Estimates, from a fitted model

Columns: ML-estimated band gap energy [electronvolts]; ML-estimated Debye θ [K]
GeK2O3: 4.83 333
Te0.9Se0.1: 0.47 152
Ca0.06Sr0.94BiO3: 1.40 355
Sb2S0.18Se2.82: 1.16 175
GeS0.23Se0.77 (Pnma): 1.27 229
Rb3La0.05Tb0.95Cl6: 6.34 162
Ba2NdF7: 9.32 297
As1.8P0.2S3: 2.49 200